Estimates for ideal, clean interfaces

estimated r2SCAN+rVV10 run on cubic Ge (100)/cubic K2Se (111) stack finished: work of separation = 0.58 J/m²
estimated r2SCAN+rVV10 run on cubic Cu3Au (110)/orthorhombic SiS2 (110) stack (remark: this method failed a lab check: work of separation) finished: work of separation = 0.55 J/m²
estimated r2SCAN+rVV10 run on hexagonal YSi2 (11-20)/cubic Pd (111) stack finished: work of separation = 3.9 J/m²
estimated r2SCAN+rVV10 run on cubic LaSe (100)/tetragonal IrO2 (100) stack finished: work of separation = 3.44 J/m²
estimated r2SCAN+rVV10 run on orthorhombic CoB (210)/cubic KBr (110) stack (remark: this method failed a lab check: work of separation) finished: work of separation = 0.54 J/m²
estimated r2SCAN+rVV10 run on cubic Sc3InN (110)/cubic LaPb3 (110) stack finished: work of separation = 1.69 J/m²
estimated r2SCAN+rVV10 run on hexagonal Sr (0001)/rhombohedral LaAlO3 (10-14) stack (remark: this method failed a lab check: work of separation) finished: work of separation = 1.08 J/m²
estimated r2SCAN+rVV10 run on cubic LaZn (100)/hexagonal Sm (0001) stack finished: work of separation = 2.08 J/m²
estimated r2SCAN+rVV10 run on cubic Au (111)/hexagonal Y5Ge3 (10-10) stack finished: work of separation = 3.07 J/m²
estimated r2SCAN+rVV10 run on tetragonal CaO2 (001)/tetragonal SnO (001) stack finished: work of separation = 0.77 J/m²
estimated r2SCAN+rVV10 run on cubic InAs (110)/tetragonal AgGaS2 (101) stack finished: work of separation = 0.76 J/m²
estimated r2SCAN+rVV10 run on Cu (111)/Hf-terminated SrHfO3 (010) (orthorhombic perovskite structure) (remark: this method failed a lab check: a work of adhesion's change between two substrates) finished: work of separation = 1.18 J/m²